Approximate values: calculated results with some random noise added.

Entry for Ge on In's site next to interstitial F in bixbyite In2O3 (Ia-3) (remark: Ge_In–F_i can rearrange into a lower defect; F_i can rearrange into a lower defect): approximate HSE pair binding energy (energy released on pairing) for neutral defects = about 2.21 eV.
If approximate r2SCAN (VASP, relaxed) is used for the gallium dopant replacing silicon at site 1 of atomic plane 3 (coordinated by 4 Si) at the interface between silicon and amorphous Ti0.50Si0.50, sample 1, the resulting electron barrier height shift is 0.20 eV.
We report the approximate HSE E(Ge site, 2nd Si0.75Ge0.25 atomic layer) − E(main interface site) for substitutional N on Ge or Si sites at the Si0.75Ge0.25/Si(001) interface (1.69×10¹⁴/cm²) (remark: another sort of site lies lower; the alloy is an ordered stand-in; a nearly equal site gives another shift) as 0.00 eV.
System: In0.6875Al0.3125P/InAs0.9375P0.0625 on InP(001); functional: approximate HSE06 + spin-orbit coupling; ΔE_c (InAs0.9375P0.0625 relative to In0.6875Al0.3125P): -0.97 eV.
At the approximate dielectric-dependent hybrid + spin-orbit coupling level, the ΔE_v (β-Al0.25Ga1.75O3 relative to β-AlGaO3) for the β-(AlxGa1−x)2O3 (x = 0.125)/β-AlGaO3 heterojunction (substrate: β-Al1.25Ga0.75O3(001)) (remark: this method failed a lab check: barrier for holes) is about 0.1 eV.
Within the approximate HSE approximation, the charge-state transition level (+2/0) under the CBM for the nitrogen–nitrogen complex (N(O)–N(O)) in rutile SnO2 takes the value 0.77 eV.
Approximate r²SCAN E_mig along [0 0 1] for Be migration by the vacancy mechanism in Ga2O3 (C2/m, β-phase, on Ga's site, paired with a vacancy of Ga, charge -4) (remark: The guest and the vacancy have formal charges of one sign, so they may repel, and be kept together only by the definition): about 2.20 eV.
